Formula & Space group & Theory & Plasma frequency [eV] \\
\hline
YMg4Pt15 & P4/mmm & ML-DFT-r2SCAN & 4.82 \\
C$_2$NTa$_3$ & Immm, no. 71 & ML-DFT-r2SCAN & 7.64 \\
AsLaRu$_2$Sn & I4mm, no. 107 & ML-DFT-r2SCAN & 3.62 \\
Ag$_5$CuLa$_4$Nb$_3$Rh$_4$Y & Pmma, no. 51 & ML-DFT-r2SCAN & 2.70 \\
Nb$_5$Zn$_3$ & Cmmm, no. 65 & ML-DFT-r2SCAN & 4.06 \\
Sr2PdZn3 & P1 & ML-DFT-r2SCAN & 3.65 \\
Co$_2$In$_5$Nb$_4$ & P2/m, no. 10 & ML-DFT-r2SCAN & 2.24 \\
Y3AuIr & Cmcm & ML-DFT-r2SCAN & 3.05 \\
HgSbSr & C2/m, no. 12 & ML-r²SCAN+rVV10 & 0.74 \\
Cu$_6$Si$_2$Y & I4/mmm, no. 139 & ML-DFT-r2SCAN & 5.71 \\
Ca2Rh2As & Fdd2 & ML-DFT-r2SCAN & 1.99 \\
Al$_3$SiTe$_2$ & R3m, no. 160 & ML-r²SCAN+rVV10 & 3.14 \\
HNPu & P4/nmm, no. 129 & ML-r²SCAN+rVV10 & 0.84 \\
BrEu2F8 & C2/m & ML-DFT-r2SCAN & 0.66 \\
GePdSm & Pnma, no. 62 & ML-DFT-r2SCAN & 3.45 \\
Ta2CoMoO2 & Amm2 & ML-DFT-r2SCAN & 2.42 \\
Ge$_3$LaNi$_2$ & P6/mmm, no. 191 & ML-DFT-r2SCAN & 4.33 \\
Ag$_2$Er$_3$Zn & P2$_1$/c, no. 14 & ML-DFT-r2SCAN & 2.96 \\
Au$_4$In$_3$Mn$_3$Sn$_9$ & C2/m, no. 12 & ML-DFT-r2SCAN & 3.55 \\
CePt$_3$ & Pm-3m, no. 221 & ML-DFT-r2SCAN & 3.56 \\
Pt$_{10}$ScTe & Pmmm, no. 47 & ML-DFT-r2SCAN & 4.28 \\
BiLi$_7$Mg & P3m1, no. 156 & ML-r²SCAN+rVV10 & 4.23 \\
Al$_6$In$_{13}$Pd$_6$Sr$_3$ & C2/m, no. 12 & ML-DFT-r2SCAN & 3.63 \\
Ag$_4$Ba$_2$Ca$_5$ & Fmmm, no. 69 & ML-DFT-r2SCAN & 2.59 \\